Estimates from a network trained on simulations for known or invented materials:

| crystal | symmetry | case | method | remark | result |
|---|---|---|---|---|---|
| amorphous In81K19 oxide | - | - | ML-r2SCAN+rVV10 | a learned potential made the glass | formation energy relative to the pure elements -1.79 eV atom⁻¹ |
| MoSO4 | Pnma, No. 62 | - | ML-HSE06 hybrid DFT | - | high-frequency relative permittivity 3.71 |
| Ga2AsP (001) with a VNi3 overlayer | - | - | ML-r2SCAN with HSE06 band edges | this method failed a lab check | n-SBH 1.08 eV |
| Nd(HF)(BF4)2F | P21/m | H migration by the interstitial mechanism, charge: 1, path: the easiest | ML-r2SCAN on a learned potential's paths | - | activation energy for migration 0.25 eV |
| AcCu2In | Fm-3m, No. 225 | - | ML-r2SCAN+rVV10 | - | estimated VBM–CBM gap 0.00 eV |
| (100)-oriented MnFeCoSi surface | P42/mmc, No. 131 | - | an ML model of the study of adsorption in HSE06+D4 (starting from r2SCAN+rVV10's structures) | - | energy of adsorption of CO from the D4-corrected HSE06 hybrid functional -2.42 eV |
| (010)-oriented Mg2GaPN4 surface | Pc, No. 7 | - | ML-r2SCAN meta-GGA | - | VBM depth below vacuum 4.75 eV |
| AlBO3 | Pbcn | - | ML-r2SCAN meta-GGA | - | formation energy -2.93 eV atom⁻¹ |